Compound; Symmetry; Method; dip reflectivity R_dip [%]
PtCo2CAl; Cmcm; ML-r²SCAN; 46
La2ZnSn3Pd2Pt2; P-4m2; ML-r²SCAN; 36
BaY2MgTe; P4/mmm; ML-r²SCAN; 37
Sc4Pd5Al; P4/mmm; ML-r²SCAN; 24